Values estimated by a neural network for possibly hypothetical materials (not calculations).

PrCr3SbPbO10 [P2_1/c, no. 14] by ML-HSE06 -> refractive index anisotropy (Δn) 0.05
CrInSi4Te2 [C2/m, no. 12] by ML-r²SCAN -> interband ε2 at 0.5 eV 10
Hf2GeCo [P4/mmm] by ML-r²SCAN -> 13 component of the elastic stiffness tensor in Voigt notation 103 GPa
BaMgPdLa2 [P4/nmm, no. 129] by ML-r²SCAN -> optical reflectivity R at 550 nm 58 %